{"compound": "Td-MoTe2–single-layer α-In2Se3 (tetrahedral In down) interface", "method": "ML-r2SCAN+rVV10", "work of separation without relaxation [J/m²]": 0.2}